Values estimated by a neural network (not first-principles results)

compound & symmetry & case & theory & remark & result \\
\hline
Sc4Fe2O9 & P42/mmc & - & ML-r2SCAN+U & - & max. phononic bandgap width 3 1/cm \\
Ba2Ti2Mn7Ge7 & Fm-3m & - & ML-r²SCAN & - & solar absorptance at zero transmittance 50.5 % \\
tetragonal Nb$_{2}$VIr & P4/mmm, no. 123 & - & ML-r²SCAN & - & position of the reflectivity dip 413 nm \\
Ra7TaIn7O20 & Pnma & - & ML-r²SCAN & - & intensity of the strongest IR band 3200 km/mol \\
La2NiO3F2 & Cccm & - & ML-r2SCAN+U & - & energy distance to the next-lowest conduction band with the same spin orientation 0.15 eV \\
monoclinic K$_{2}$Cs$_{2}$Eu$_{4}$Nb$_{2}$O$_{13}$ & C2/c, no. 15 & - & ML-r2SCAN shifted to the HSE06 gap & - & optical absorption edge at 10 μm⁻¹ (direct transitions only) 3.61 eV \\
cubic NaSr$_{3}$ & Fm-3m, no. 225 & - & ML-r2SCAN+rVV10 & - & density of states at the Fermi energy 0.96 per eV per atom \\
orthorhombic MgBeSe$_{2}$ & Pmn2$_{1}$, no. 31 & - & ML-r²SCAN & - & maximum longitudinal piezoelectric modulus e 0.17 C m⁻² \\
GaSe(0001) (P6$_{3}$/mmc) covered by LaMg$_{2}$(111) & - & - & ML-r2SCAN+rVV10 with HSE06 band edges & this method failed a lab check & Schottky barrier Φ$_{p}$ 0.89 eV \\
rhombohedral CrClO$_{3}$ & R3m, no. 160 & - & ML-r²SCAN & - & maximum harvesting FOM (e$_{31}$,f)²/(ε_0ε_r) 1.29 GPa \\
triclinic Zn$_{19}$Ag$_{3}$Rh$_{8}$ & P-1, no. 2 & - & ML-r²SCAN & - & ρ × λ (worst axis) 25.8 ×10⁻¹⁶ Ω m² \\
Sr14As11N6 & P1 & - & ML-r2SCAN+rVV10 & - & max. plasma freq. 1.31 eV \\
monoclinic Rb$_{2}$PtF$_{8}$ & C2/m, no. 12 & - & ML-r²SCAN & - & C12 15 GPa \\
tetragonal Ca$_{2}$Pt$_{4}$ZnAl$_{3}$ & P-4m2, no. 115 & - & ML-r²SCAN & - & Poisson ratio (ν) 0.366 \\
Fe4VGe & C2/m & - & ML-r²SCAN & - & minimum plasma frequency 3.34 eV \\
tetragonal Cu$_{3}$FeS$_{4}$ & I-42m, no. 121 & - & ML-r²SCAN & - & real permittivity ε′ at 633 nm -0.4 \\
monoclinic CuP$_{2}$S$_{6}$ & C2, no. 5 & - & ML-r2SCAN+rVV10 and r2SCAN & - & largest longitudinal piezoelectric voltage constant 69 mV m/N \\
orthorhombic ZrPd$_{6}$Sb$_{4}$ & Amm2, no. 38 & - & ML-r²SCAN & - & interband contribution to ε$_{2}$ at 1.25 eV 32.7 \\
orthorhombic YRh$_{4}$Pd & Cmcm, no. 63 & - & ML-r²SCAN & - & product of resistivity and mean free path 9.8 ×10⁻¹⁶ Ω m² \\
ScF$_{3}$(100)/monoclinic Al$_{2}$O$_{3}$(100) & - & - & ML-r2SCAN+rVV10 & - & dipole-induced potential shift at the interface 0.50 eV \\
BaAg2Al4 & Cmmm & - & ML-r²SCAN & - & RMS Fermi velocity 8.9 ×10⁵ m/s \\
monoclinic As$_{4}$MnCu$_{2}$ & P2$_{1}$, no. 4 & - & ML-r²SCAN & - & lowest energy among non-FM spin configurations, referenced to FM -29 meV per magnetic atom \\
Cd4OS3 & Pmn21 & N on O's site, in the growth that favours it most & ML-r2SCAN with HSE06 band edges & further charges may be stable & E$_{form}$ at the VBM (q = 0) 3.17 eV \\
hexagonal La$_{9}$Cu$_{2}$AgTe$_{6}$ & P6$_{3}$/mmc, no. 194 & - & ML-r²SCAN & - & real permittivity ε′ at 633 nm -0.2 \\